ML estimates for materials that may not exist (not first-principles results)

Ruddlesden-Popper Sr<sub>3</sub>Mn<sub>2</sub>O<sub>7</sub> was studied in ML-r2SCAN+U shifted to the HSE06 gap, where its photon energy at which the direct absorption coefficient reaches 10 μm⁻¹ equals 3.01 eV.
Within ML-r2SCAN shifted to the HSE06 gap, orthorhombic LaVO<sub>4</sub> (space group Cmmm) is found to have a photon energy at which the direct absorption coefficient reaches 10 μm⁻¹ of 4.24 eV.